Ba₂La₁₄Hf₂Sn₁₂Mo₃N₃₄ (space group No. 139)
functional: ML-r²SCAN
shear modulus μ: 71 GPa

bcc Al, isolated Pt impurity
functional: ML-r²SCAN
ΔH_sol (elemental solute reference): -2.2 eV

CdInSbTe (space group No. 160), Li replacing Cd
functional: ML-HSE
remark: further charges may be stable
(0/−) acceptor level above the valence band: 0.0 eV

cubic Be₃N₂
functional: ML-r²SCAN
clamped-ion permittivity ε_∞ computed with the r2SCAN functional: 4.4